IrGe/AlP(110) Schottky junction | ML-r2SCAN meta-GGA | interface energy: 0.9 J/m²
VP/Si(100) Schottky junction, with interfacial Bi | ML-r2SCAN meta-GGA | interface energy: 1.7 J/m²
AuSn/CdSe(000-1) Schottky junction | ML-r2SCAN meta-GGA | interface energy: 0.5 J/m²
CaPb₃/CdSe(10-10) Schottky junction | ML-r2SCAN meta-GGA | interface energy: -0.9 J/m²